Estimated by a model fitted to DFT

ML-predicted HSE06 predicts that the 1NN complex of Be substituting for Al with substitutional Y on the Al site in sapphire (Al2O3) (remark: shallow levels aren't counted) has a thermodynamic charge transition level (+1/0) from the valence band of 1.01 eV.